Formula & Space group & Theory & Spin polarization P of the electric current [%] \\
\hline
ScMnHf2 & P4/mmm & ML-r²SCAN & 16 \\